compound & space group & method & remark & highest zone-center phonon [cm-1] \\
\hline
Hf4 Mg1 Se8 & P-1 & ML-r²SCAN+rVV10 & without LO-TO splitting & 263 \\
F1 H1 Mn1 O1 & P-3m1 & ML-PBEsol+U & without LO-TO splitting & 3509 \\
Cr1 O11 Si4 & P2_1 & ML-r²SCAN+U & without LO-TO splitting & 1235 \\
Au1 Cu1 S1 & Cmme & ML-DFT-r2SCAN & without LO-TO splitting & 400 \\
Be2 N4 Sr1 W1 & P31c & ML-DFT-r2SCAN & without LO-TO splitting & 998 \\
Ca3 O8 Ta2 & P-1 & ML-DFT-r2SCAN & without LO-TO splitting & 837 \\
Cu2 Dy1 Lu1 O4 & P-3m1 & ML-DFT-r2SCAN & without LO-TO splitting & 730 \\
LaSiF7 & P21/c & ML-DFT-r2SCAN & without LO-TO splitting & 783 \\
Ca7Lu2Mg21SN14Cl18 & P-1 & ML-DFT-r2SCAN & without LO-TO splitting & 679 \\
Ca2H3B5O11 & C2 & ML-DFT-r2SCAN & without LO-TO splitting & 3315 \\
La1 Pd2 Si2 & I4/mmm & ML-DFT-r2SCAN & without LO-TO splitting & 358 \\
As2 Ge1 O7 & Pba2 & ML-DFT-r2SCAN & without LO-TO splitting & 1022 \\
In6 O12 W1 & P2_1 & ML-r²SCANh & without LO-TO splitting & 841 \\
Au4 Ba1 Ga1 In2 & R-3m & ML-DFT-r2SCAN & without LO-TO splitting & 167 \\
zinc indium selenide & I-42m & ML-DFT-r2SCAN & without LO-TO splitting & 223 \\
Nb1 O4 Zr1 & I-42m & ML-DFT-r2SCAN & without LO-TO splitting & 729 \\
Sr2ZnO3 & Pnma & ML-DFT-r2SCAN & without LO-TO splitting & 547 \\
Ag1 Al2 Cu1 Te4 & I-4 & ML-r²SCAN+rVV10 & without LO-TO splitting & 323 \\
Cl2 K1 O8 Rb1 & R-3m & ML-r²SCANh & without LO-TO splitting & 1180 \\
Cs2Pb(TeO3)2 & R-3m & ML-DFT-r2SCAN & without LO-TO splitting & 763 \\
Ag1 Ga4 In1 S8 & C2 & ML-r²SCAN+rVV10 & without LO-TO splitting & 393 \\
Br6 Cl18 Cs8 Ir1 Nb3 & P-1 & ML-HSEsol & without LO-TO splitting & 368 \\
Am1 O6 Sb1 Sn1 & P4_2nm & ML-DFT-r2SCAN & without LO-TO splitting & 732 \\
Li1 Mo1 Na1 O4 & Pnma & ML-DFT-r2SCAN & without LO-TO splitting & 955 \\
Rh3 Ti4 W1 & P4/mmm & ML-DFT-r2SCAN & without LO-TO splitting & 304 \\
Mg25 Ni3 O36 Zn8 & P4mm & ML-r²SCAN0 & without LO-TO splitting & 661 \\
MgHg3Te4 & P-43m & ML-r²SCAN+rVV10 & without LO-TO splitting & 249 \\
F7 Rh1 Sr2 & P2_1/c & ML-DFT-r2SCAN & without LO-TO splitting & 554 \\
Mg2 Se6 Si2 & P2_13 & ML-r²SCAN+rVV10 & without LO-TO splitting & 465 \\
Bi1 Nb1 O6 Si1 & Pna2_1 & ML-DFT-HSE06 & without LO-TO splitting & 1029 \\
Sr9Ho5Mg6W10O45 & C2 & ML-DFT-r2SCAN & without LO-TO splitting & 834 \\
Co2 F9 Rb3 & C2/c & ML-r²SCAN+U & without LO-TO splitting & 577 \\